Surrogate-model predictions

estimated r2SCAN+rVV10 run on P-3m1 NiTe2(0001) on P63/mcm Hf5Si3(0001) finished: ideal work of separation = 2.58 J/m2
estimated r2SCAN+rVV10 run on Fd-3m Mg2GeO4 (110)/Pm-3m TlBr (100) stack finished: ideal work of separation = 0.85 J/m2
estimated r2SCAN+rVV10 run on Cmc2_1 BaZnF4 (010)/I-42d AgInS2 (110) stack finished: ideal work of separation = 0.62 J/m2
estimated r2SCAN+rVV10 run on R-3c Al2O3 (0001)/Fm-3m PbF2 (111) stack finished: ideal work of separation = 1.31 J/m2